Output of a DFT surrogate for known or invented materials:

ML-HSE predicts that HfKCs3P2O9 in C2 has an estimated min. direct gap (incl. SOC) of 6.09 eV.

ML-r²SCAN+rVV10 with HSE06 band edges predicts that S on the As site (SAs) in InAs in P63mc (remark: further charges may be stable) has an E_CBM - E(+/0) of 0.00 eV.